Estimates for ideal, clean interfaces

ML-estimated r2SCAN+rVV10 gives orthorhombic YGe3 (010) grown on cubic SrTl (110) a W_sep of 1.68 J/m².
ML-estimated r2SCAN+rVV10 predicts that tetragonal Ba2SnO4 (001) grown on orthorhombic LaInO3 (001) has a W_sep of 0.8 J/m².